# Neural-network predictions for possibly hypothetical materials (not calculations)

ML-r2SCAN with HSE06 band edges predicts that a H-on-Sb substitution (H_Sb) in trigonal Sr₃Al₃Ge₂SbO₁₄ in #150 (remark: further charges may be stable) has a (0/-) CTL above the VBM of 2.27 eV.
ML-HSE predicts that an O-on-F substitution (O_F) in alpha-calcium fluoride (remark: further charges may be stable) has a (0/-) CTL above the VBM of 4.26 eV.
ML-HSE predicts that a vacant Bi site (Va_Bi) in orthorhombic BiCuPtSe₃ in #19 (remark: further charges may be stable) has a (0/-) CTL above the VBM of 0.23 eV.
ML-HSE predicts that a Mn-on-Sc substitution (Mn_Sc) in triclinic SrSc₂(SeO₃)₄ in #2 (remark: further charges may be stable) has a (0/-) CTL above the VBM of 2.29 eV.
ML-HSE predicts that an Ir-on-In substitution (Ir_In) in monoclinic InAl₇N₈ in #8 (remark: further charges may be stable) has a (0/-) CTL above the VBM of 3.17 eV.
ML-r2SCAN with HSE06 band edges predicts that a Mg-on-Al substitution (Mg_Al) in monoclinic Cu₂Al₂TeS₃ in #5 (remark: further charges may be stable) has a (0/-) CTL above the VBM of 0.16 eV.
ML-HSE predicts that a Mg-on-Ga substitution (Mg_Ga) in monoclinic Cu₂Ga₂SeS₃ in #5 (remark: further charges may be stable) has a (0/-) CTL above the VBM of 0.05 eV.
ML-r2SCAN with HSE06 band edges gives a Cu-on-Mg substitution (Cu_Mg) in orthorhombic Mg₂SnGeN₄ in #31 (remark: further charges may be stable) a (0/-) CTL above the VBM of 2.05 eV.
ML-r2SCAN with HSE06 band edges gives a Ga-on-Ge substitution (Ga_Ge) in chalcopyrite CaGeN₂ (remark: further charges may be stable) a (0/-) CTL above the VBM of 0.63 eV.
ML-r2SCAN+rVV10 with HSE06 band edges gives a Si antisite on the Cd site (Si_Cd) in monoclinic Ag₂CdSiSe₃S in #8 (remark: further charges may be stable) a (0/-) CTL above the VBM of 1.54 eV.
ML-DD-RSH-CAM gives a Ga-on-Se substitution (Ga_Se) in orthorhombic RbCuSe₄ in #19 (remark: further charges may be stable) a (0/-) CTL above the VBM of 1.34 eV.
ML-HSE gives an O self-interstitial (Oᵢ) in orthorhombic CaHgP₂O₇ in #74 (remark: further charges may be stable) a (0/-) CTL above the VBM of 1.68 eV.
ML-HSE gives an O-on-F substitution (O_F) in tetragonal Ba₂ZnF₆ in #139 (remark: further charges may be stable) a (0/-) CTL above the VBM of 2.45 eV.
ML-r2SCAN with HSE06 band edges gives a Li-on-As substitution (Li_As) in hexagonal LaZnAsO in #186 (remark: further charges may be stable) a (0/-) CTL above the VBM of 0.72 eV.
ML-r2SCAN with HSE06 band edges predicts that a Cu-on-Ga substitution (Cu_Ga) in trigonal Ag₂InGaO₄ in #164 (remark: further charges may be stable) has a (0/-) CTL above the VBM of 1.43 eV.
ML-r2SCAN with HSE06 band edges gives a vacant H site (Va_H) in orthorhombic (N₂H₅)₂(C₂N₈) in #19 (remark: further charges may be stable) a (0/-) CTL above the VBM of 2.79 eV.